ML estimates (not simulated directly):

We ran ML-RPBE on the CuIn₃Ni₂ (110) surface (space group Cmmm) and found that its adsorption energy of H by RPBE is -0.2 eV.
We ran ML-DFT-r2SCAN on La₂Mn₃Sc₄Se₁₂ (space group P1̄) and found that its hole mass is 1.4 m_e.
We ran ML-DFT-r2SCAN on In₂Se₄Sr (space group Fddd) (at 300 K) and found that its isotopically pure lattice thermal conductivity is 1.4 W/(m K).
When Bi₃S₆Sn (space group P2₁/m) is calculated with ML-r2SCAN+rVV10, the formation energy is -0.4 eV/atom.